Estimated by a model fitted to DFT

crystal, symmetry, system, functional, result
monoclinic HfO2, P21/c, Ni on Hf's site next to Sc on Hf's site, ML-predicted HSE06, binding energy for Ni_Hf′ + Sc_Hf′ ⇌ (Ni_Hf-Sc_Hf)′′ (> 0 is attractive) -0.06 eV
4H-SiC, P63mc, Al on C's site next to Ge on C's site, surrogate HSE06, binding energy for Al_C′ + Ge_C× ⇌ (Al_C-Ge_C)′ (> 0 is attractive) -0.22 eV